# Values estimated by a neural network for materials that may not exist (not first-principles results)

| crystal | symmetry | theory | spectral extent of optical hyperbolicity [eV] |
|---|---|---|---|
| Pd2InTe3 | P-3m1 | ML-r2SCAN+rVV10 | 0.000 |
| In14GeBi | P4/mmm | ML-r2SCAN | 0.000 |
| NiFe3NbSc | R3m | ML-r2SCAN | 0.000 |
| Zr5S7 | C2/m | ML-r2SCAN | 0.004 |
| Cu4Te2SeO | I-42m | ML-r2SCAN | 0.000 |
| Y2Ru2Si2Ni | R3m | ML-r2SCAN | 0.000 |
| Si4Sn6Ir4Pt3Au3 | Pmmn | ML-r2SCAN | 0.000 |
| Pt3P2S | P-3m1 | ML-r2SCAN | 0.000 |
| Sc8P5Rh2Se3 | C2/m | ML-r2SCAN | 0.007 |
| Ba2Mg3As4Ru3Rh | P2/m | ML-r2SCAN | 0.001 |
| Pd9Cu14Ca2Sr10 | P4/mmm | ML-r2SCAN | 0.000 |
| AlNiZr2 | I4/mmm | ML-r2SCAN | 0.000 |
| Zn10AuPt4 | R-3m | ML-r2SCAN | 0.000 |
| Pt4YDyGe4 | P4/mmm | ML-r2SCAN | 0.000 |
| Ta2Fe3Co | P63/mmc | ML-r2SCAN | 0.000 |
| Se2Ga2Au7 | C2/m | ML-r2SCAN | 0.001 |
| Ga2ZnAuSr | I-4m2 | ML-r2SCAN | 0.000 |
| Mg2Co3V2 | R-3m | ML-r2SCAN | 0.000 |
| Ni3Cu2Se8 | R-3m | ML-r2SCAN+rVV10 | 0.000 |
| Y4CSe2N | P-3m1 | ML-r2SCAN | 0.374 |
| ordered Y2Mg0.5Zn2.5 | P4/mmm | ML-r2SCAN | 0.000 |
| Ir5Sc2B2As | P4/mbm | ML-r2SCAN | 0.001 |
| ordered LaSe0.2S0.8 | Immm | ML-r2SCAN+rVV10 | 0.000 |
| Rh5S2 | C2/c | ML-r2SCAN | 0.000 |